Estimated by a model fitted to DFT

When a complex of Zn substituting for Al and a Li interstitial defect in wurtzite AlN [P6$_{3}$mc] is calculated with ML-hybrid DFT (HSE06), the binding energy (positive if they attract) (Zn_Al(-1) + Li_i(+1) → Zn_Al–Li_i(0)) is 0.91 eV.
We ran ML-predicted hybrid DFT (HSE06) on a complex of a vacancy on the O sublattice and a Na interstitial defect in monoclinic HfO$_{2}$ and found that its binding energy (positive if they attract) (v_O(-1) + Na_i(+1) → v_O–Na_i(0)) is 1.16 eV.
When a complex of N substituting for O and Ta substituting for Al in alpha-Al$_{2}$O$_{3}$ [R-3c] is calculated with estimated hybrid DFT (HSE06), the binding energy (positive if they attract) (N_O(-1) + Ta_Al(-2) → N_O–Ta_Al(-3)) is -0.51 eV.
When a complex of Be substituting for Ga and Zr substituting for Ga in α-GaN is calculated with estimated hybrid DFT (HSE06), the binding energy (positive if they attract) (Be_Ga(-1) + Zr_Ga(+1) → Be_Ga–Zr_Ga(0)) is 0.6 eV.